formula  method  remark  result
DyNiSb(110) (F4̄3m)/BaWO₄(001) (I4₁/a)  ML-r²SCAN+rVV10 with HSE06 band edges  4f levels left out  valence-band offset (DyNiSb minus BaWO₄) 4.9 eV
P6/mmm Li3N(10-10) on Ia-3 Y2O3(110)  ML-r²SCAN+rVV10 with HSE06 band edges  -  valence-band offset (Li₃N minus Y₂O₃) 2.6 eV
XeF₃(101̄) (P2₁/c)/CaPdF₆(123̄2) (R3̄)  ML-r²SCAN+rVV10 with HSE06 band edges  -  valence-band offset (XeF₃ minus CaPdF₆) 0.7 eV
PrBr₃(112̄0) (P6₃/m)/BAsO₄(100) (I4̄)  ML-r²SCAN+rVV10 with HSE06 band edges  4f levels left out  valence-band offset (PrBr₃ minus BAsO₄) 3.8 eV
Fm-3m RbF(100) on R-3c AlF3(10-14)  ML-r²SCAN+rVV10 with HSE06 band edges  -  valence-band offset (RbF minus AlF₃) 4.3 eV
SrAl₄O₇(110) (C2/c)/SrMg₂Bi₂(0001) (P3̄m1), coincidence cell 2  ML-r²SCAN+rVV10 with HSE06 band edges  -  valence-band offset (SrAl₄O₇ minus SrMg₂Bi₂) -4.5 eV
V₂MoO₈(010) (Cmm2)/MgAl₂Se₄(0001) (R3̄m)  ML-r²SCAN+rVV10 with HSE06 band edges  -  valence-band offset (V₂MoO₈ minus MgAl₂Se₄) -1.9 eV
SiO₂(011̄1) (P3₂21)/Cu₂ZnSnS₄(001) (I4̄), coincidence cell 2  ML-r²SCAN+rVV10 with HSE06 band edges  -  valence-band offset (SiO₂ minus Cu₂ZnSnS₄) -3.7 eV
ScAlN₂(010) (Pmc2₁) [wurtzite (10-10)]/K₃OI(100) (Pm3̄m)  ML-r²SCAN+rVV10 with HSE06 band edges  -  valence-band offset (ScAlN₂ minus K₃OI) 0.7 eV
C2/m Sb2AsS2(20-1) on Pbam Ca2SnO4(101)  ML-r²SCAN+rVV10 with HSE06 band edges  -  valence-band offset (Sb₂AsS₂ minus Ca₂SnO₄) 3.0 eV
BaZrO₃(100) (Pm3̄m)/SrS₂(001) (I4/mcm)  ML-r²SCAN+rVV10 with HSE06 band edges  -  valence-band offset (BaZrO₃ minus SrS₂) -0.6 eV
P-3m1 Sm2O2S(01-11) on Pnma LaRhO3(001)  ML-r²SCAN+rVV10 with HSE06 band edges  4f levels left out  valence-band offset (Sm₂O₂S minus LaRhO₃) -0.3 eV